# Neural-network predictions for materials that may not exist

[ML-r²SCAN+rVV10] non-crystalline Y34.6Nb3.8O61.5 (remark: a learned potential made the glass): Young's modulus (Y) = 113 GPa
[ML-r²SCAN+rVV10] non-crystalline CoBC (atomic ratio Co:B:C = 19:36:45, 2.139 g/cc) (remark: a learned potential made the glass): Young's modulus (Y) = 216 GPa
[ML-r²SCAN+rVV10] non-crystalline AlSiN (atomic ratio Al:Si:N = 51:24:25, 2.648 g/cc) (remark: a learned potential made the glass): Young's modulus (Y) = 162 GPa
[ML-r²SCAN+rVV10] non-crystalline Ba22.2Al19.6B2.7O55.6 (remark: a learned potential made the glass): Young's modulus (Y) = 55 GPa
[ML-r²SCAN+rVV10] non-crystalline GaSeS (atomic ratio Ga:Se:S = 27:8:65) (remark: a learned potential made the glass): Young's modulus (Y) = 23.8 GPa
[ML-r²SCAN+rVV10] non-crystalline La16.5Ta14.5Zr2.7O66.3 (remark: a learned potential made the glass): Young's modulus (Y) = 89 GPa
[ML-r2SCAN] a-CoGaBC (atomic ratio Co:Ga:B:C = 51:14:16:19) (remark: a learned potential made the glass; the modulus is about 15% above a fully relaxed glass's): Young's modulus (Y) = 166 GPa
[ML-r²SCAN+rVV10] amorphous Hf69Si16Ti15 oxide (remark: a learned potential made the glass): Young's modulus (Y) = 129 GPa
[ML-r²SCAN+rVV10] non-crystalline In19Sn9.9Ge7.7O63.5 (remark: a learned potential made the glass): Young's modulus (Y) = 106 GPa
[ML-r²SCAN+rVV10] non-crystalline MgSe (atomic ratio Mg:Se = 35:65) (remark: a learned potential made the glass): Young's modulus (Y) = 34.6 GPa
[ML-r²SCAN+rVV10] non-crystalline Mg20Si15.5Al5.3O59.1 (remark: a learned potential made the glass): Young's modulus (Y) = 105 GPa
[ML-r²SCAN+rVV10] non-crystalline B21.2Y8.9Ta7.1O62.8 (remark: a learned potential made the glass): Young's modulus (Y) = 74 GPa